Learned estimates of DFT results for materials that may not exist:

[ML-r2SCAN] Sr3BO5 (I4/mcm, no. 140): formation energy = -2.85 eV/atom
[ML-HSE06 with spin–orbit coupling] ZnS0.3125Se0.1875Te0.5/In0.1875Ga0.8125As0.75Sb0.25 heterojunction, pseudomorphic on GaAs(001) (remark: this method failed a lab check): electron barrier from the first layer into the second = -0.54 eV
[ML-r²SCAN+rVV10] Ca3La2Co6 (R-3m): estimated band gap = 0.00 eV
[ML-HSE06] Hf2Si4N7 (Aea2, no. 41): estimated band gap = 0.59 eV
[ML-RPBE] Tm2GeO5 (P21/c), (100) surface: adsorption energy of N by RPBE = 2.91 eV
[ML-r²SCAN+rVV10] amorphous La64Al20Bi12Ti4 oxide (remark: a learned potential made the glass): density = 6.06 g/cm³
[ML-r²SCAN with HSE06 band edges] Tl3AgCr4O14 (C2/c, no. 15), Si on the Tl site (remark: further charges may be stable): transition level above valence band (0/-1) = 2.66 eV
[ML-r2SCAN] SiAlCaOxNy glass (Si:Al:Ca = 71:25:4, O:N = 88:12) (remark: a learned potential made the glass): static dielectric constant = 5.52
[ML-r2SCAN] Ca2BAs2H (Pnma), at 300 K: isotopically pure lattice thermal conductivity = 3.6 W/(m K)
[ML-HSE06] Ba3MgIr2O9 (P-3m1, no. 164): estimated band gap = 0.04 eV
[ML-r²SCAN on a learned potential's paths] Ti21Mn3Ga6N29 (Fm-3m), N migration by the vacancy mechanism, path: the easiest: migration barrier = 2.29 eV
[ML-HSE06 with spin–orbit coupling] Ga0.25In0.75Sb/Al0.5625In0.4375Sb heterojunction, pseudomorphic on GaSb(001) (remark: this method failed a lab check): electron barrier from the first layer into the second = 0.62 eV
[ML-r2SCAN] TiSi2N4 (P6_3/mmc, no. 194): estimated band gap = 0.91 eV
[ML-r²SCAN with HSE06 band edges] SrCaSi (Pnma), Be on Sr's site, in the growth that favours it most (remark: further charges may be stable): formation energy with Fermi level in mid gap = 1.84 eV
[ML-r²SCAN+U+rVV10] ZnCoAl4O8 (F-43m) (remark: without LO-TO splitting): highest zone-center phonon = 769 cm-1
[ML-r²SCAN+rVV10] FeNiPt4(20-1) surface (Cmmm, no. 65): work function = 5.11 eV
[ML-r²SCAN+U] Na4MnCl6F (I-4m2, no. 119): hole mass = 3.6 m_e
[ML-HSE06] amorphous Al53Si31Mg12Ti4 oxide (remark: a learned potential made the glass): estimated gap with tail states = 4.75 eV
[ML-r2SCAN] MgW2Ru3(10-10) surface (P-3m1, no. 164): surface energy = 2.57 J/m2
[ML-r²SCAN+rVV10 with HSE06 band edges] α-W(111) on top of ZrO2(101) [P4_2/mnm] (remark: this method failed a lab check): electron barrier = 1.36 eV
[ML-HSE06] C14H12O8S4 (P-1, no. 2): estimated band gap = 2.57 eV
[ML-r²SCAN+rVV10] Zr(0001)/Ca-terminated CaZrO3(010) stack (remark: this method failed a lab check): work of separation = 1.71 J/m²
[ML-r2SCAN] SbAsSe3 (P2_1/c, no. 14): estimated band gap = 1.45 eV
[ML-r2SCAN] YCoRu2Ga4 (R-3m): estimated band gap = 0.00 eV